# Values estimated by a neural network for known or invented materials

AcZr4H3N2O8 [C2/m] by ML-r²SCAN+rVV10 -> formation energy per atom including spin-orbit coupling -2.75 eV atom⁻¹
Y2Mg3P4 [P-3m1] by ML-r²SCAN+rVV10 -> volumetric mass density 3.20 g/cm³
RbInPo2 [I4/mcm] by ML-r²SCAN+SOC -> spin splitting of the valence band 0.00 meV
Al11Sb3O24 [P1] by ML-r²SCAN -> predicted minimum direct band gap 3.57 eV
La6ZnAl3 [P21/m] by ML-r²SCAN -> stiffness coefficient c12 29 GPa
BaNa6Si2Te6Pt3 [P21/m], temp. 300 K by ML-r²SCAN -> lattice thermal conductivity at a grain size of 100 nm 0.44 W/(m K)
FeGeNSe [Pca21] by ML-r²SCAN+rVV10 shifted to the HSE06 gap -> photon energy hν at the 10 per micron onset of direct absorption 2.03 eV
LiMgNbO4 [P6322] by ML-r²SCAN -> stiffness coefficient c11 197 GPa